# Approximate values from a learned model for real and hypothetical materials (not first-principles results)

Compound; Space group; Method; Interband part of Im ε(ω) at a photon energy of 1 eV
rhombohedral AlPd₄Ti₂La; R3̄m; ML-DFT (r2SCAN); 44.8